# A fitted model's guesses for real and hypothetical materials

[ML-r²SCAN with HSE06 band edges] YPt₃/β-Ga₂O₃(001) interface (remark: this method failed a lab check): φBn = 0.31 eV
[ML-r²SCAN with HSE06 band edges] LaRh₃/BAs(001) interface (remark: this method failed a lab check): φBn = 1.36 eV
[ML-r²SCAN with HSE06 band edges] WB/4H-SiC(0001̄) interface (remark: this method failed a lab check): φBn = 1.16 eV
[ML-r²SCAN with HSE06 band edges] CuZn/BP(110) interface (remark: this method failed a lab check): φBn = 1.40 eV
[ML-r²SCAN with HSE06 band edges] VGe₂/InAlP₂(001) interface (remark: this method failed a lab check): φBn = 1.11 eV
[ML-r²SCAN with HSE06 band edges] YNi₃/SiGe(100) interface (remark: this method failed a lab check): φBn = 0.42 eV
[ML-r²SCAN with HSE06 band edges] PdS/SiGe(110) interface (remark: this method failed a lab check): φBn = 0.70 eV
[ML-r²SCAN with HSE06 band edges] ScRh₃/Ga₂AsP(110) interface (remark: this method failed a lab check): φBn = 0.98 eV
[ML-r²SCAN with HSE06 band edges] Ti₂Ga/SiGe(110) interface (remark: this method failed a lab check): φBn = 0.52 eV
[ML-r²SCAN with HSE06 band edges] NbCrN/AlGaN₂(0001̄) interface (remark: this method failed a lab check): φBn = 1.94 eV
[ML-r²SCAN with HSE06 band edges] ZrNi₂Ga/Ge(110) interface (remark: this method failed a lab check): φBn = 0.45 eV
[ML-r²SCAN with HSE06 band edges] Y3Au2 on ZnO(000-1) (remark: this method failed a lab check): φBn = -0.08 eV
[ML-r²SCAN with HSE06 band edges] Mo₂C/SiGe(100) interface (remark: this method failed a lab check): φBn = 0.66 eV
[ML-r²SCAN with HSE06 band edges] YZn/Cd₂SeTe(001) interface (remark: this method failed a lab check): φBn = -0.24 eV
[ML-r²SCAN with HSE06 band edges] Ta₂AlC/InGaAs₂(001) interface (remark: this method failed a lab check): φBn = -0.23 eV
[ML-r²SCAN with HSE06 band edges] PdTe₂/Ge(110) interface (remark: this method failed a lab check): φBn = 0.57 eV
[ML-r²SCAN with HSE06 band edges] ScGa/AlAs(001) interface (remark: this method failed a lab check): φBn = 0.52 eV
[ML-r²SCAN with HSE06 band edges] Co₂Si/β-Ga₂O₃(100) interface (remark: this method failed a lab check): φBn = 0.32 eV
[ML-r²SCAN with HSE06 band edges] Au₃Zn/InAlAs₂(110) interface (remark: this method failed a lab check): φBn = 0.75 eV
[ML-r²SCAN with HSE06 band edges] Ni₂In₃/Si(100) interface (remark: this method failed a lab check): φBn = 0.56 eV
[ML-r²SCAN with HSE06 band edges] Ru2B3 on CdSe(0001) (remark: this method failed a lab check): φBn = -0.32 eV
[ML-r²SCAN with HSE06 band edges] Er₅Si₃/Si(110) interface, with interfacial Se (remark: this method failed a lab check; 4f levels left out): φBn = 0.34 eV
[ML-r²SCAN with HSE06 band edges] TiOs/GaSb(100) interface (remark: this method failed a lab check): φBn = 0.39 eV
[ML-r²SCAN with HSE06 band edges] CrSi/6H-SiC(0001) interface (remark: this method failed a lab check): φBn = 1.07 eV